Neural-network predictions for materials that may not exist

Crystal	Space group	Method	Remark	Result
Ca₂SnTe₃	No. 14	ML-r2SCAN+rVV10 shifted to the HSE06 gap	-	long-wavelength index of refraction 3.2
Y3Mn9V15ZnPd2	P1	ML-r²SCAN	-	predicted band gap in the presence of spin-orbit coupling 0.0 eV
KZn₂(BO₃)I₂	No. 155	ML-r²SCAN	-	slope of Eg versus pressure 68 meV/GPa
Cs₂CoCuH₆	No. 121	ML-r²SCAN	-	hole mass parallel to the c-axis 4 m₀
La₂Cu₆RuO₁₄	No. 1	ML-r²SCAN	-	transport spin polarisation 85 %
La₂CoGaZn	No. 123	ML-r2SCAN+rVV10	-	hyperbolic bandwidth 0.00 eV
C₁₃H₁₂AlCl₃O₂	No. 2	ML-r2SCAN+rVV10	-	splitting between the lowest and second-lowest conduction bands 0.1 eV
NaB₂As₂H₁₁	No. 14	ML-r2SCAN with spin–orbit coupling	-	conduction band spin-splitting energy 0 meV
Ac₂Ho₂Al₂V₄O₁₉	No. 186	ML-HSE	4f levels left out	predicted spin-orbit-corrected direct band-gap energy 4.7 eV
LiBa₃SbO₆	No. 167	ML-r²SCAN	-	cv at 298 K 0.36 J/(g K)
Fr₂TlRhF₆	No. 225	ML-r2SCAN shifted to the HSE06 gap	-	Abbe coefficient 38
BaNi12B6	R-3m	ML-r²SCAN	-	product of resistivity and mean free path 16 ×10⁻¹⁶ Ω m²